Estimates from a network trained on simulations for possibly hypothetical materials.

Calculations on cubic Cd4 Pd1 in Im-3m with ML-r2SCAN yield a sound velocity vT (shear mode) of 2.0 km s⁻¹. Calculations on tetragonal Ba1 Mn1 Nd2 S5 in I4/mcm with ML-r2SCAN yield a sound velocity vT (shear mode) of 2.7 km s⁻¹. Calculations on orthorhombic Co2 Ir1 O4 in Imma with ML-HSE06 yield a below-bandgap Fresnel reflectance of 0.16. With ML-r2SCAN, we obtain for CsK2LuV2O8 in P-3m1 a hole effective mass along c of 4 m_e.